In place of calculations or measurements, all entries below give a machine-learned model's estimate of what the named method would yield. Some random noise has been added.

Surrogate r2SCAN segregation energy (dopant energy at the best interface site minus that inside the semiconductor) for an interface between amorphous Al2Hf2O7 and Si(001) containing the B_i defect (remark: an idealized interface; a learned potential made the glass): -1.8 eV.
Our surrogate r2SCAN estimate of the bulk-to-interface segregation energy for an interface between ZrSi2 and Si(110) containing one Na atom in an interstitial position (remark: an idealized interface) is -1.5 eV.
Surrogate r2SCAN puts the segregation energy (dopant energy at the best interface site minus that inside the semiconductor) for the EuSi2 (ThSi2 type)/SiGe(001) interface with As substituting for Si (remark: an idealized interface) at -1.0 eV.
Going by surrogate r2SCAN, the interfacial work of separation (both surfaces relaxed, impurity retained by the one that binds it more strongly) for the Nb(110)/TiO2-ended cubic perovskite-type BaTiO3(001) stack with an amount of S equivalent to 3/4 ML between the layers (remark: not checked against measurements) should be 0.2 J/m2.
We report the surrogate HSE06 pair binding energy (energy of the isolated neutral defects minus that of the neutral pair) for Hf at an interstitial site directly beside the Ti_i defect in silicon as 0.9 eV.
The surrogate r2SCAN+rVV10 data give the relaxed work of separation (cost per unit area of detaching the film, with the impurity on the more favourable face) for the Pd(111)/NbN(001) (rock salt structure) interface after the addition of 1/2 ML of O (remark: this method has passed no lab check, and failed one on pairs that react) as 1.5 J/m2.
The surrogate HSE06 functional places the binding energy (energy released when two neutral defects form a neutral pair) for substitutional vanadium on the Ge site and substitutional Ru on the Ge site side by side in Ge at 2.1 eV.
Checked the surrogate r2SCAN+rVV10 relaxed film-substrate work of separation for Ag(111) deposited over O at a coverage of 1/3 ML on LaAlO3(10-14) (rhombohedral perovskite structure) (remark: this method failed a lab check: a work of adhesion's change between two substrates) and got 1.47 J/m².
Applied to Mo at a site normally held by Zr in the first coordination shell of an interstitial Zn atom in monoclinic ZrO2, surrogate HSE06 gives the association energy (energy released on pairing, with all species neutral) as 4.0 eV.
Surrogate HSE06 neutral-pair binding energy for Sc substituting for Ge next to an interstitial S atom in GeO2 (P3121): 2.1 eV.
Modelling Nb at an interstitial site adjacent to an interstitial B atom in SiGe (F-43m) with surrogate HSE06, one finds that the defect-pair binding energy (all species neutral, positive for attraction) is about 1.47 eV.
Density functional theory with surrogate r2SCAN puts the interfacial work of separation (both surfaces relaxed, impurity retained by the one that binds it more strongly) for the TiAl(101)/anti-CdI2-type Ta2C(01-12) stack with an amount of O equivalent to 0.75 ML between the layers (remark: not checked against measurements) at 2.0 J/m².
With surrogate r2SCAN, the relaxed work of separation (impurity left on the energetically preferred surface) for Au(111) in contact with O-ended delafossite-type PdCoO2(0001) across an interface containing C at 10.4 atoms per nm² (remark: not checked against measurements) is 0.7 J/m2.
Note that the surrogate HSE06 pairing energy (isolated neutral defects minus neutral pair, positive if bound) for the first-neighbour pair formed by a vacancy left by a missing Cu atom and a vacancy on the Cu sublattice in cuprite Cu2O is 0.99 eV.
The value we adopt for the surrogate HSE06 binding energy (cost of moving the two defects far apart, all species neutral) of hexagonal La2O3 containing Y at a site normally held by La and a single Ag interstitial as nearest neighbours is 0.7 eV.
The surrogate HSE06 pairing energy (isolated neutral defects minus neutral pair, positive if bound) for a single O adatom adjacent to F at a site normally held by Se in monolayer WSe2 is 1.8 eV.
